| Crystal | Symmetry | System | Method | Remark | Result |
|---|---|---|---|---|---|
| BaMoO28Si8Y6(1 0 1) surface | P1 | - | ML-r2SCAN | - | surface energy σ 1.05 J m-2 |
| ordered BeSe0.75S0.25 | P-43m | Al_{Be} | an ML model of the study of a defect (r2SCAN, against HSE06's band edges, with one trapped carrier's self-interaction removed) | further charges may be stable | formation energy of the defect with the Fermi level at mid-gap, under growth conditions that favour it 0.15 eV |
| a-Si–Sc–Y–O–N (18.9 at.% Si, 16.3 at.% Sc, 1.8 at.% Y, 59.2 at.% O and 3.8 at.% N) | - | - | an ML model of a learned potential | - | density 3.10 g/cm3 |
| As3NaSn2 | Cmc2_1 | - | ML-r2SCAN | - | electron effective mass m* 0.093 m_0 |
| AgBHg2S4 | Pmn2_1 | N_{S} | an ML model of the study of a defect (r2SCAN, against HSE06's band edges) | further charges may be stable | formation energy of the defect with the Fermi level at mid-gap, under growth conditions that favour it 3.43 eV |
| Al0.3125Ga0.6875As0.625Sb0.375/MgS0.25Se0.75 heterostructure on a (001) InP substrate | - | - | ML-HSE06 + spin-orbit coupling | this method failed a lab check | CBO (MgS0.25Se0.75 − Al0.3125Ga0.6875As0.625Sb0.375) 0.24 eV |
| calcium hafnate/BiAl0.25Sc0.75O3 heterostructure on a (001) AgNbO3 substrate | - | - | an ML model of a dielectric-dependent hybrid + spin-orbit coupling | this method failed a lab check | CBO (BiAl0.25Sc0.75O3 − CaHfO3) -1.95 eV |
| Al4Fe9Ru3 | P-4 | Al/Fe site exchange, charge: 0 | ML-r2SCAN | - | E_f (close antisite pair) -0.12 eV |